Machine-learning estimates, not calculations

## Si-I, Ag_Si-Fe_i complex
surrogate HSE06 hybrid DFT results
binding energy (> 0 is attractive) for neutral defects: 1.07 eV

## wurtzite ZnO in P63mc, Lu on Zn's site next to Y on Zn's site
estimated HSE06 hybrid DFT results
binding energy (> 0 is attractive) for Lu_Zn^• + Y_Zn^• -> (Lu_Zn-Y_Zn)^••: -0.43 eV

## θ-Al2O3 in C2/m, C on O's site next to I on O's site
ML-HSE06 hybrid DFT results
binding energy (> 0 is attractive) for neutral defects: 3.78 eV

## 4H-SiC in P63mc, C on Si's site next to Ti on Si's site
estimated HSE06 hybrid DFT results
binding energy (> 0 is attractive) for C_Si^× + Ti_Si′ -> (C_Si-Ti_Si)′: 0.26 eV

## β-Si3N4 in P63/m, C on Si's site next to Fe on Si's site
ML-HSE06 hybrid DFT results
binding energy (> 0 is attractive) for C_Si′′ + Fe_Si′′ -> (C_Si-Fe_Si)′′′′: -0.62 eV